1. monoclinic MoZnCdF7 [P2_1/c]: ML-r2SCAN+U electron effective mass 0.53 m_e